Surrogate-model predictions

Crystal	Symmetry	System	Functional	Result
hafnium oxide (HfO₂)	Pca2₁, no. 29	substitutional W on the Hf site next to substitutional C on the O site	ML-predicted hybrid DFT (HSE06)	binding energy of the complex (> 0 is attractive) for Fermi energy at mid-gap 2.72 eV
wurtzite aluminum nitride	P6₃mc, no. 186	migration of the Pt interstitial, charge state +1	surrogate DFT (r2SCAN)	migration barrier 1.12 eV
3C-silicon carbide	F4̄3m, no. 216	migration of the N interstitial, charge state +3	estimated DFT (r2SCAN)	migration barrier 2.39 eV
beta-gallium oxide	-	interstitial F atom next to substitutional C on the O site	ML-hybrid DFT (HSE06)	binding energy of the complex (> 0 is attractive) for (C_O–Fᵢ)× from C_O• + Fᵢ′ 1.54 eV